Surrogate-model predictions

* low quartz (SiO2), Cd-Li pair (Cd_Si–Li_i): ML-hybrid DFT (HSE06) E_bind (> 0 is attractive) for n-type limit, EF = Ec 0.7 eV
* HfZrO4 (space group Pc), In on Zr's site next to interstitial N, an ordered alloy: ML-estimated hybrid DFT (HSE06) (remark: shallow levels aren't counted) (+/0) thermodynamic transition level below the conduction band edge 3.37 eV
* monoclinic ZrO2 (space group No. 14), Fe-Si pair (Fe_Zr–Si_Zr): ML-estimated hybrid DFT (HSE06) (remark: shallow levels aren't counted) (2-/3-) thermodynamic transition level above the valence band edge 5.08 eV
* theta-Al2O3, B-vacancy pair (B_Al–V_Al): surrogate hybrid DFT (HSE06) E_bind (> 0 is attractive) for p-type limit, EF = Ev 0.05 eV
* cubic Y2O3, Al-B pair (Al_Y–B_Y): ML-estimated hybrid DFT (HSE06) E_bind (> 0 is attractive) for Al_Y⁻ + B_Y²⁻ -> (Al_Y-B_Y)³⁻ 0.42 eV
* 4H-SiC, Sb-Ti pair (Sb_C–Ti_Si): estimated hybrid DFT (HSE06) (remark: shallow levels aren't counted) (+/0) thermodynamic transition level below the conduction band edge 0.75 eV
* bulk 2H-MoS2, H_i migration, 1+ charge state: surrogate hybrid DFT (HSE06) migration barrier 0.4 eV
* monoclinic HfO2, Nb-C pair (Nb_Hf–C_i): ML-predicted hybrid DFT (HSE06) E_bind (> 0 is attractive) for EF = Ev + Eg/2 0.3 eV